Estimates, from a fitted model

# ML-estimated room-temperature thermal conductivity [W/(m K)]; ML-estimated melting point [K]; ML-estimated average volume per atom [Å³]; ML-estimated heat of formation [eV/atom]; ML-estimated bulk modulus [GPa]
Co₄Cu₃O₂₄V₆ | 2.55, 1308, 12.10, -1.85, 80
Ta4SnTe4 | 1.52, 1515, 26.8, -0.33, 44.0
Bi₅O₁₂Sm₃ | 1.40, 1525, 16.35, -2.22, 73
BePrTe₇Tm₃ | 0.72, 1593, 29.5, -1.38, 48.4
Pb₂PtS₆ | 2.94, 1100, 22.1, -0.35, 45.9
Ca₂KO₁₀Ta₃ | 2.18, 1938, 13.80, -3.14, 100
BRh | 40.0, 2014, 9.87, -0.43, 264
Ca₂.₉₅₈Fe₀.₀₄₂Y₂Si₃O₁₂H₀.₂₈ | 3.34, 1957, 12.61, -3.51, 128
C₂Ho₂N₈Sr₅ | 2.57, 1694, 17.12, -1.14, 78
Cu₃NbS₂.₈₇Se₁.₁₃ | 2.93, 1355, 20.8, -0.68, 43.6
Ag₂S₄SiTl₂ | 0.328, 893, 23.5, -0.46, 28.9
Cu₃F₁₂K₂Mn | 1.55, 902, 13.79, -2.37, 38.0
BaAl₃.₉Si₀.₁ | 18.6, 1335, 23.5, -0.28, 54
Ba0.999La0.001Br2.001 | 1.01, 1122, 34.1, -2.63, 26.6
LiAlS2 [Pna21] | 10.2, 1470, 19.68, -1.51, 50.0
Na2HfO3 | 4.14, 1939, 12.51, -2.91, 87
BiBr₂CuS | 0.73, 762, 24.7, -0.55, 34.3
Cu₀.₅₅Ag₀.₄InTe₁.₉₆S₀.₀₄ | 1.43, 1007, 30.8, -0.31, 39.7
F₁₂Fe₂SiSr | 2.04, 837, 13.28, -3.13, 42.6
In₂Mg₂Te₅ | 1.52, 1077, 32.1, -0.68, 28.4
Br₂RbRe₃Se₄ | 1.12, 992, 26.9, -0.68, 18.1
Li4FeN3O11 | 2.22, 661, 10.27, -1.19, 44.9
LaRh | 32.6, 1487, 23.2, -0.71, 79
NaGaSi3O8 | 2.36, 1431, 12.93, -2.90, 59
Li₃Se₃Y | 2.52, 1442, 21.2, -1.70, 40.7
BeO₄Te | 18.1, 1348, 11.18, -1.75, 92
Ba0.24Sr0.76SnO3 | 3.16, 2071, 13.31, -2.60, 167
Zn₀.₁₅Mg₀.₈₅Se | 2.41, 1561, 22.7, -1.41, 57
CoHoKSe₃ | 1.30, 1348, 26.3, -1.37, 29.9
Bi₃Te₅Tl | 0.94, 851, 33.8, -0.22, 36.3
BrDyO₄W | 2.53, 1614, 17.58, -2.70, 69
Mg₂Ge₀.₉₃Si₀.₀₇ | 4.56, 1346, 21.7, -0.35, 54